At the ML-HSE06 + SOC level, the Ga₀.₄₃₇₅In₀.₅₆₂₅As–Ga₀.₁₈₇₅Al₀.₈₁₂₅As heterointerface grown on GaAs(001) (remark: this method failed a lab check) shows an electron barrier from the first layer into the second of 0.63 eV.
At the ML-HSE06 + SOC level, the ZnSe–In₀.₂₅Al₀.₂₅Ga₀.₅As₀.₈₁₂₅Sb₀.₁₈₇₅ heterointerface grown on GaAs(001) (remark: this method failed a lab check) shows an electron barrier from the first layer into the second of -0.02 eV.
At the ML-HSE06 + SOC level, Zn0.25Cd0.75Te/CdTe on InP(001) (remark: this method failed a lab check) shows an electron barrier from the first layer into the second of -0.21 eV.
At the ML-HSE06 + SOC level, the Ge₀.₁₈₇₅Si₀.₈₁₂₅–Hg₀.₅Zn₀.₃₇₅Mg₀.₁₂₅S heterointerface grown on Ge(110) (remark: this method failed a lab check) shows an electron barrier from the first layer into the second of -0.45 eV.
At the ML-HSE06 + SOC level, the Cd₀.₇₅Zn₀.₂₅Se–Mg₀.₆₂₅Cd₀.₃₇₅Se heterointerface grown on Zn₀.₂₅Cd₀.₇₅Se(001) (remark: this method failed a lab check) shows an electron barrier from the first layer into the second of 0.59 eV.
According to ML-HSE06 + SOC, the Ge₀.₈₇₅Si₀.₁₂₅–GaSb₀.₆₈₇₅P₀.₃₁₂₅ heterointerface grown on Si(001) (remark: this method failed a lab check) has an electron barrier from the first layer into the second of 0.00 eV.
At the ML-HSE06 + SOC level, the Ga₀.₃₁₂₅Al₀.₆₈₇₅As–GaSb₀.₁₈₇₅As₀.₈₁₂₅ heterointerface grown on GaAs(001) (remark: this method failed a lab check) shows an electron barrier from the first layer into the second of -0.25 eV.
According to ML-HSE06 + SOC, the In₀.₆₂₅Al₀.₃₇₅As₀.₆₂₅Sb₀.₃₇₅–AlSb₀.₅As₀.₅ heterointerface grown on In₀.₀₆₂₅Al₀.₉₃₇₅Sb(001) (remark: this method failed a lab check) has an electron barrier from the first layer into the second of 0.43 eV.
At the ML-HSE06 + SOC level, the InP₀.₆₈₇₅As₀.₃₁₂₅–In₀.₂₅Al₀.₆₂₅Ga₀.₁₂₅Sb heterointerface grown on GaSb(001) (remark: this method failed a lab check) shows an electron barrier from the first layer into the second of 1.08 eV.
At the ML-HSE06 + SOC level, the InP₀.₆₂₅As₀.₃₇₅–Ga₀.₂₅In₀.₇₅P heterointerface grown on In₀.₅₅₅Ga₀.₄₄₅As(001) (remark: this method failed a lab check) shows an electron barrier from the first layer into the second of 0.23 eV.
According to ML-HSE06 + SOC, the Ga₀.₂₅Al₀.₇₅Sb–InAs₀.₁₂₅P₀.₅₆₂₅Sb₀.₃₁₂₅ heterointerface grown on InAs₀.₃₇₅P₀.₆₂₅(001) (remark: this method failed a lab check) has an electron barrier from the first layer into the second of -0.83 eV.
At the ML-HSE06 + SOC level, Al0.375Ga0.625As0.9375P0.0625/In0.0625Ga0.9375As0.8125P0.1875 on GaAs(110) (remark: this method failed a lab check) shows an electron barrier from the first layer into the second of -0.31 eV.
According to ML-HSE06 + SOC, the Ga₀.₅In₀.₅As–InAs heterointerface grown on In₀.₉₃₇₅Ga₀.₀₆₂₅As(001) (remark: this method failed a lab check) has an electron barrier from the first layer into the second of -0.10 eV.
According to ML-HSE06 + SOC, Al0.75Ga0.25Sb/In0.5Al0.5As0.75P0.25 on Al0.5625Ga0.4375Sb(001) (remark: this method failed a lab check) has an electron barrier from the first layer into the second of -0.75 eV.
At the ML-HSE06 + SOC level, the Al₀.₆₂₅In₀.₃₇₅P–Ga₀.₆₈₇₅In₀.₃₁₂₅P heterointerface grown on GaAs(001) (remark: this method failed a lab check) shows an electron barrier from the first layer into the second of 0.20 eV.
According to ML-HSE06 + SOC, the In₀.₀₆₂₅Al₀.₂₅Ga₀.₆₈₇₅As–Al₀.₂₅Ga₀.₇₅As₀.₆₂₅Sb₀.₃₇₅ heterointerface grown on GaAs(001) (remark: this method failed a lab check) has an electron barrier from the first layer into the second of 0.17 eV.
At the ML-HSE06 + SOC level, the Si–Ge₀.₈₄₃₇₅Si₀.₁₅₆₂₅ heterointerface grown on Si₀.₅Ge₀.₅(001) (remark: this method failed a lab check) shows an electron barrier from the first layer into the second of 0.63 eV.
According to ML-HSE06 + SOC, Ge/Ge on GaAs(001) (remark: this method failed a lab check) has an electron barrier from the first layer into the second of 0.00 eV.
According to ML-HSE06 + SOC, the Zn₀.₆₈₇₅Hg₀.₃₁₂₅S–In₀.₃₇₅Al₀.₆₂₅As₀.₇₅P₀.₂₅ heterointerface grown on InP(001) (remark: this method failed a lab check) has an electron barrier from the first layer into the second of 0.76 eV.
According to ML-HSE06 + SOC, the Ge₀.₀₃₁₂₅Si₀.₉₆₈₇₅–Ge₀.₈₇₅Si₀.₁₂₅ heterointerface grown on InP(110) (remark: this method failed a lab check) has an electron barrier from the first layer into the second of 0.16 eV.
According to ML-HSE06 + SOC, In0.125Ga0.875As0.9375P0.0625/ZnSe on In0.125Ga0.875As(001) (remark: this method failed a lab check) has an electron barrier from the first layer into the second of 0.27 eV.
According to ML-HSE06 + SOC, the Ga₀.₀₆₂₅In₀.₉₃₇₅As–Mg₀.₆₈₇₅Hg₀.₃₁₂₅Se heterointerface grown on In₀.₁₂₅Al₀.₈₇₅Sb(001) (remark: this method failed a lab check) has an electron barrier from the first layer into the second of 0.63 eV.
At the ML-HSE06 + SOC level, GaAs/Al0.625Ga0.375As0.1875P0.8125 on GaAs(001) (remark: this method failed a lab check) shows an electron barrier from the first layer into the second of -0.08 eV.
At the ML-HSE06 + SOC level, the Ga₀.₁₈₇₅In₀.₈₁₂₅As–Ga₀.₂₅Al₀.₇₅Sb heterointerface grown on GaSb(001) (remark: this method failed a lab check) shows an electron barrier from the first layer into the second of 1.39 eV.
According to ML-HSE06 + SOC, the MgS–Ga₀.₅In₀.₅P heterointerface grown on GaAs(110) (remark: this method failed a lab check) has an electron barrier from the first layer into the second of -0.45 eV.
At the ML-HSE06 + SOC level, the InP–In₀.₀₆₂₅Al₀.₃₇₅Ga₀.₅₆₂₅As heterointerface grown on InP(001) (remark: this method failed a lab check) shows an electron barrier from the first layer into the second of 0.23 eV.
At the ML-HSE06 + SOC level, the In₀.₃₇₅Ga₀.₆₂₅As₀.₈₁₂₅Sb₀.₁₈₇₅–Al₀.₃₁₂₅In₀.₆₈₇₅P heterointerface grown on GaAs₀.₅Sb₀.₅(001) (remark: this method failed a lab check) shows an electron barrier from the first layer into the second of 0.66 eV.
At the ML-HSE06 + SOC level, the In₀.₁₈₇₅Al₀.₁₂₅Ga₀.₆₈₇₅As–InP heterointerface grown on GaAs(001) (remark: this method failed a lab check) shows an electron barrier from the first layer into the second of -0.09 eV.
At the ML-HSE06 + SOC level, In0.5Al0.25Ga0.25As/Al0.375Ga0.625As0.625Sb0.375 on GaAs(001) (remark: this method failed a lab check) shows an electron barrier from the first layer into the second of 0.50 eV.
According to ML-HSE06 + SOC, the CdS–Al₀.₈₁₂₅In₀.₁₈₇₅P heterointerface grown on GaAs(110) (remark: this method failed a lab check) has an electron barrier from the first layer into the second of 0.69 eV.
At the ML-HSE06 + SOC level, the In₀.₄₃₇₅Al₀.₁₈₇₅Ga₀.₃₇₅P–GaSb heterointerface grown on GaAs(110) (remark: this method failed a lab check) shows an electron barrier from the first layer into the second of -0.25 eV.
At the ML-HSE06 + SOC level, the Ga₀.₇₅In₀.₂₅As–Al₀.₃₇₅In₀.₆₂₅As heterointerface grown on In₀.₁₂₅Ga₀.₈₇₅As(001) (remark: this method failed a lab check) shows an electron barrier from the first layer into the second of 0.21 eV.